Estimates, from a fitted model

For each compound: ML-estimated work function [eV]; ML-estimated hardness H [HV]; ML-estimated average atomic volume [Å³/atom]
YbLu: 2.8 45.4 36
Ni0.97Sn1.03N2: 4.8 1039 11.2
HgCuC4O4N4: 5.5 250 15.7
Te2P2Se: 4.9 177 26
LaTe2.9S0.1: 4.7 167 32
Ni5Si4: 4.8 1008 11.7
Li2BaSiSe4 (I-42m, #121): 5.0 247 25
Nb6Y4Sr3O24: 4.2 630 13.0
BIr (Pnma, #62): 5.3 1505 10.3
PbBi1.1Sb0.9Te4: 5.1 62 33
Tc2Ru2Rb: 2.3 377 21
MnV0.01P0.99O3: 4.8 520 11.9
P0.9958Se0.0042: 4.3 376 20
AlRbCl4: 4.7 63 31
Rh6Ba: 3.6 284 17.1
Sc0.8Mg0.2B5.86 (Pm-3m, #221): 4.4 2755 9.0
Cu2C (Fm-3m, #225): 4.6 659 10.8
CuCOTi (R3m, #160): 4.2 801 10.6
HfFe0.136Hg0.034Se2: 4.9 269 24
LaRu3.99Rh0.01Sb12: 4.7 501 24
TlBi0.1Sb0.9Te2: 4.8 46.6 33
NdO1.66Si0.34: 3.6 881 15.0
Hf5Ni3.2Ge0.8: 4.1 961 17.0
GePbS2: 4.7 106 23